KTl$_3$Se$_2$ [C2/m] was studied in ML-r²SCAN+rVV10, where its m$_e$* equals 0.43 m_e. K$_2$Hg(SeO$_4$)$_2$ [R-3m] was studied in ML-DFT-r2SCAN, where its m$_e$* equals 0.53 m_e. BaRu$_2$H$_6$ [P2$_1$2$_1$2$_1$] was studied in ML-r²SCAN+rVV10, where its m$_e$* equals 1.62 m_e. Within ML-r²SCAN+U, AcCr(VO4)2 [P-3] is found to have a m$_e$* of 4.0 m_e. C9H8O2S [P43] was studied in ML-r²SCAN+rVV10, where its m$_e$* equals 5.8 m_e. KCuGeO$_4$·H$_2$O [P2$_1$/c] was studied in ML-DFT-r2SCAN, where its m$_e$* equals 10.3 m_e. BaAl$_2$Se$_4$ [Cccm] was studied in ML-r²SCAN+rVV10, where its m$_e$* equals 0.52 m_e. Li$_2$TiSe$_3$ [C2/m] was studied in ML-DFT-r2SCAN, where its m$_e$* equals 1.35 m_e. Within ML-r²SCAN+rVV10, KRuCdBr$_6$ [P-31c] is found to have a m$_e$* of 14.8 m_e. FrMg$_4$PN$_2$ [P1] was studied in ML-r²SCAN+rVV10, where its m$_e$* equals 0.28 m_e. Cu$_2$LaP$_2$S$_7$ [P2$_1$/c] was studied in ML-r²SCAN+rVV10, where its m$_e$* equals 2.05 m_e. Bi2Ru2SO4 [Cm] was studied in ML-DFT-r2SCAN, where its m$_e$* equals 0.58 m_e. O$_{13}$H$_{10}$Fe$_4$ [Cc] was studied in ML-r²SCAN+rVV10, where its m$_e$* equals 18.4 m_e. FrFe$_2$PuBr$_8$ [P1] was studied in ML-r²SCAN+U+rVV10, where its m$_e$* equals 27.0 m_e. Within ML-r²SCAN+U, CrSnF$_4$ [I4$_1$md] is found to have a m$_e$* of 1.57 m_e. Within ML-DFT-r2SCAN, Mg9Ge2S8 [R3m] is found to have a m$_e$* of 0.40 m_e.